Estimated by a model fitted to DFT

formula  symmetry  case  method  remark  charge transition level (+2/+1) below the conduction band minimum [eV]
HfO2  Pca21  single Be interstitial in the first coordination shell of Al at a site normally held by Hf  surrogate HSE06  shallow levels aren't counted  5.7